Machine-learned estimates follow: all values approximate what the named method would give, and none is a calculation or measurement. Some random noise has been added.

For a system consisting of an interface holding 1.3e15 atoms/cm² of S between Ir(001) and scheelite-type LiYF4(112) (remark: this method failed a lab check: a work of adhesion's change between two substrates), the ML-estimated r2SCAN+rVV10 relaxed work of adhesion is 0.52 J/m2.
At the ML-estimated HSE06 level, the pair binding energy for Mn substituting for Si directly beside Nb at a site normally held by Ge in SiGe, ordered as zinc blende (the real alloy is random) (remark: all defects neutral) is 2.82 eV.
Checked the ML-estimated r2SCAN+rVV10 work of separation (relaxed separated slabs minus the joined interface, per unit area, with the impurity on its preferred side) for NiAl(110) bonded to tungsten carbide-type MoC(10-10) with Cl at an areal density of 10.9 nm^-2 in between (remark: this method has passed no lab check, and failed one on pairs that react) and got 0.48 J/m2.
According to ML-estimated HSE06, the pairing energy (isolated neutral defects minus neutral pair, positive if bound) for Se at a site normally held by Si with interstitial Co as its nearest neighbour in silicon equals about 0.89 eV.
ML-estimated HSE06 complex binding energy (sum of the two neutral formation energies minus that of the neutral pair) for a defect pair in 4H-SiC with a vacancy left by a missing C atom next to Fe at a site normally held by Si: 3.2 eV.
With exchange and correlation described by ML-estimated HSE06, the binding energy (drop in energy from two distant neutral defects to one neutral pair) for the first-neighbour pair formed by substitutional Be on the Ge site and a single Cd atom replacing Ge in SiGe is 0.75 eV.
The predicted defect-pair binding energy for a single C adatom paired with one Mn atom in place of a host W atom at nearest-neighbour distance in monolayer WS2 (remark: all defects neutral), using ML-estimated HSE06, is 1.1 eV.
Result for interstitial W at the interface of HfZn2 on Si(001) (remark: an idealized interface), ML-estimated r2SCAN level, segregation energy (best interface site versus semiconductor bulk, negative values favour pile-up): -2.63 eV.
